Neural-network predictions (not simulated directly):

ML-r²SCAN+rVV10 predicts that Fm-3m BaF2(110) on Ia-3 Dy2O3(110) (remark: this method failed a lab check) has a work of separation of 1.25 J/m2.
ML-DFT (r2SCAN) predicts that the (110) surface of Co5Si (Pmmn) has a WF of 4.70 eV.
ML-r²SCANh gives Ti$_{3}$CO$_{8}$ (I$\bar{4}$2m, no. 121) an ion-clamped dielectric constant of 5.28.
ML-r²SCAN+rVV10 gives LiAg$_{2}$B$_{3}$Te$_{6}$ (I$\bar{4}$2d, no. 122) a G-modulus of 21.8 GPa.
ML-DFT (r2SCAN) predicts that ThNb2 (P63/mmc) has a G-modulus of 22.2 GPa.
ML-r²SCAN, quasi-harmonic to first order gives Na$_{7}$O$_{2}$(PO$_{4}$) (Pna2$_{1}$, no. 33) a mean linear thermal expansion coefficient at 300 K from r2SCAN of 24.1 ppm/°C.
ML-r²SCAN+rVV10 predicts that C$_{10}$H$_{6}$Sc$_{2}$N$_{4}$F$_{4}$ (C2/m, no. 12) has a predicted bandgap of 3.08 eV.
ML-DFT (r2SCAN) predicts that the dilute limit of Ga doping in body-centered cubic molybdenum has a solution energy relative to the elemental solute of -0.22 eV.
ML-DFT (r2SCAN) predicts that CaScAlTiO$_{6}$ (R3, no. 146) has a high-frequency dielectric constant ε$_{∞}$ (r2SCAN) of 4.31.
ML-DFT (r2SCAN) predicts that WP glass (atomic ratio W:P = 77:23) (remark: a learned potential made the glass) has a per-atom formation energy of 0.16 eV/atom.
ML-r²SCAN with HSE06's shift gives amorphous P86Ti14 oxide (remark: a learned potential made the glass; this method failed a lab check) a predicted optical gap E$_{opt}$ from Tauc extrapolation of 4.30 eV.
ML-hybrid DFT (HSE06) gives Zn2TeSe (I-42d) an ion-clamped dielectric constant of 6.83.
ML-r²SCAN with HSE06 band edges gives the point defect Li$_{\mathrm{Be}}$ in Zn$_{3}$BeSe$_{4}$ (I$\bar{4}$2m, no. 121) (remark: further charges may be stable) a charge-state transition level (0/-1) referenced to the VBM of 0.16 eV.
ML-hybrid DFT (HSE06) predicts that the point defect v$_{\mathrm{La}}$ in lanthanum disulfide (LaS$_{2}$) (P2$_{1}$/c, no. 14) (remark: further charges may be stable) has a charge-state transition level (0/-1) referenced to the VBM of 0.13 eV.
ML-DFT (r2SCAN) gives MoSiB glass (atomic ratio Mo:Si:B = 79:6:15) (remark: a learned potential made the glass) a ρ of 9.16 g/cm³.
ML-r²SCAN+rVV10 predicts that SrAg$_{2}$ZrCl$_{8}$ (P$\bar{1}$, no. 2) has an effective mass of electrons of 2.60 m0.
ML-DFT (r2SCAN) gives NbCu2Zn3 (C2/m) a B$_{0}$ of 141 GPa.
ML-DFT (r2SCAN) predicts that the AuAsO$_{4}$ (11$\bar{1}$) surface (C2/c, no. 15) (from the bulk band edges) has an ionisation energy of 8.11 eV.
ML-r²SCAN+rVV10 with HSE06 band edges gives hexagonal MoP(0001) deposited on tetragonal ZnF$_{2}$(100), coincidence cell 2 (remark: this method failed a lab check) an electron barrier height of 1.65 eV.
ML-hybrid DFT (HSE06) predicts that Sr2Cr2S6·10H2O (P-1) has a predicted bandgap of 3.20 eV.
ML-hybrid DFT (HSE06) predicts that Bi$_{4}$O$_{4}$Zr$_{3}$ (P4/mmm, no. 123) has a predicted bandgap of 0.00 eV.
ML-hybrid DFT (HSE06) gives C$_{6}$H$_{8}$NiO$_{4}$Se$_{2}$ (P2$_{1}$2$_{1}$2, no. 18) an ion-clamped dielectric constant of 3.05.
ML-r²SCAN+rVV10 with HSE06 band edges gives Hf(0001) on an Al-terminated γ-LiAlO2-type LiAlO$_{2}$(101) substrate an electron barrier height of 2.36 eV.
ML-HSEsol predicts that Ba$_{2}$SrO$_{2}$I$_{2}$ (C2/m, no. 12) has a static dielectric constant κ of 10.4.
ML-r²SCAN with HSE06 band edges predicts that the point defect Al$_{\mathrm{Si}}$ in BaSi$_{6}$ON$_{8}$ (Imm2, no. 44) (remark: further charges may be stable) has a charge-state transition level (0/-1) referenced to the VBM of 0.97 eV.
ML-r²SCAN+rVV10 predicts that CoNiAg6IrCl18 (P4/mmm, no. 123) has a predicted bandgap of 0.00 eV.
an ML model of a dielectric-dependent hybrid with spin–orbit coupling predicts that SrSn0.75Ge0.25O3/Sr0.5Pb0.5Hf0.5Ti0.5O3 on PbTiO3(001) (remark: this method failed a lab check) has a conduction band offset (Sr$_{0.5}$Pb$_{0.5}$Hf$_{0.5}$Ti$_{0.5}$O$_{3}$ relative to SrSn$_{0.75}$Ge$_{0.25}$O$_{3}$) of 0.84 eV.
ML-DFT (r2SCAN) gives the La$_{7}$Hf$_{16}$N$_{32}$ (10$\bar{1}$) surface (Cm, no. 8) a ΔE_H* (r2SCAN) of -1.91 eV.
ML-hybrid DFT (HSE06) gives a (111) slab of ScMgO(AsO$_{4}$) (P$\bar{1}$, no. 2) (from the bulk band edges) an ionisation energy of 8.60 eV.
ML-DFT (r2SCAN) gives Be$_{3}$In$_{3}$Pb$_{2}$O$_{11}$ (P$\bar{4}$2$_{1}$m, no. 113) a G-modulus of 70 GPa.
ML-DFT (r2SCAN) gives TcOF$_{2}$ (P3, no. 143) a B$_{0}$ of 38.3 GPa.
ML-DFT (r2SCAN) gives Hf2Sc3Ni9MoP2Ru5 (C2/m) a G-modulus of 88 GPa.